This document contains no calculations or measurements, only machine-learned estimates of what each named method would give. Some random noise has been added.

Question: For a layer of Sn(100) on a substrate of CeO₂(111) (fluorite type) with Cr at an areal density of 7.9 nm^-2 sandwiched between them (remark: not checked against measurements), what is the work of separation (relaxed, with the impurity staying on whichever surface gives the lower energy) in estimated DFT-r2SCAN? Answer: 1.6 J/m^2.
For the relaxed work of adhesion for the Nb(110)/NaCl(110) (rock salt type) interface with 6.1e14 atoms/cm² of F (remark: this method failed a lab check: a work of adhesion's change between two substrates), the estimated r²SCAN+rVV10 value is about 0.6 J/m^2.
Estimated r²SCAN+rVV10 separation energy per unit area (after relaxation, impurity kept on the side that minimizes the energy) for the Ba(110)/MgSiN₂(100) (β-NaFeO2 type) stack with N at 9.4 atoms per nm² between the layers (remark: this method failed its lab check): 0.91 J/m^2.
For the film-substrate work of separation (including relaxation, with the impurity remaining on the surface where it is more stable) for the Na(110)/OsB₂(110) (ruthenium diboride type) stack with Si impurities at 1.1e15 cm⁻² between the layers (remark: this method has passed no lab check, and failed one on pairs that react), the estimated r²SCAN+rVV10 value is 1.6 J/m^2.
Modelling LaAlO₃(112̄0) (rhombohedral perovskite type) covered first with Cl at a coverage of 0.11 ML and then with TiN(001) (remark: this method failed a lab check: a work of adhesion's change between two substrates) with estimated r²SCAN+rVV10, one finds that the film-substrate work of separation (including relaxation, with the impurity remaining on the surface where it is more stable) is 0.55 J/m^2.
Estimated DFT-r2SCAN puts the work of separation after relaxation for the Ir(001)/Bi₂O₃(010) (bismite type) boundary decorated with O at an areal density of 2.5 nm^-2 (remark: not checked against measurements) at 0.6 J/m^2.
[estimated r²SCAN+rVV10] The film-substrate work of separation (including relaxation, with the impurity remaining on the surface where it is more stable) for the Cu(001)/N-terminated TaN(101̄2) (tungsten carbide structure) boundary decorated with 8.0e14 H atoms per square centimetre (remark: this method has passed no lab check, and failed one on pairs that react) is 1.4 J/m^2.
We consider Sb(0001) on Ta-terminated Ta₂N(101̄1) (ε-Fe2N type) with B impurities at 8.5e14 cm⁻² where the two meet (remark: this method has passed no lab check, and failed one on pairs that react), for which the estimated r²SCAN+rVV10 work of separation (relaxed separated slabs minus the joined interface, per unit area, with the impurity on its preferred side) is 1.4 J/m^2.
In estimated r²SCAN+rVV10, the impurity-modified work of separation associated with Ni(001)/TiO₂(110) (rutile structure) with 1.4e15 atoms/cm² of C between film and substrate (remark: this method failed a lab check: a work of adhesion's change between two substrates) is 1.03 J/m^2.
The estimated DFT-r2SCAN number for the interfacial work of separation (both surfaces relaxed, impurity retained by the one that binds it more strongly) of the In(101)/HfN(001) (rock salt type) junction incorporating 4.5e14 Mn atoms per square centimetre (remark: not checked against measurements) is 2.0 J/m^2.
According to estimated r²SCAN+rVV10, the relaxed film-substrate work of separation for a layer of Zn(0001) on a substrate of SiO₂(100) (rutile structure) with 9.0 atoms of Al per square nanometre sandwiched between them (remark: this method failed a lab check: a work of adhesion's change between two substrates) equals 0.3 J/m^2.
Density functional theory with estimated r²SCAN+rVV10 puts the work of separation after relaxation for Bi(0001) in contact with TaN-terminated TaN(101̄1) (tungsten carbide structure) across an interface containing 3.0 atoms/nm² of S (remark: this method has passed no lab check, and failed one on pairs that react) at 0.6 J/m^2.
With exchange and correlation described by estimated DFT-r2SCAN, the relaxed separation work for a film of Ni(111) on TaN-terminated TaN(112̄1) (ε-TaN structure) with N at 0.10 monolayer coverage at the interface (remark: not checked against measurements) is about 3.2 J/m^2.
Estimated r²SCAN+rVV10 predicts the work of separation (relaxed separated slabs minus the joined interface, per unit area, with the impurity on its preferred side) for the Rh(111)/VN(001) (rock salt type) interface with 10.9 F atoms per square nanometre (remark: this method has passed no lab check, and failed one on pairs that react) to be 0.9 J/m^2.
The work of separation (relaxed separated slabs minus the joined interface, per unit area, with the impurity on its preferred side) obtained with estimated r²SCAN+rVV10 for Y(0001) on Ta-terminated Ta₂B(001) (CuAl2 type) with S at a coverage of 0.42 ML trapped beneath the film (remark: this method has passed no lab check, and failed one on pairs that react) is 2.77 J/m^2.
The estimated DFT-r2SCAN number for the impurity-modified work of separation of the Rh(111)-on-TiSi(110) (FeB type) interface carrying 9.0 Ti atoms per square nanometre (remark: not checked against measurements) is 3.1 J/m^2.
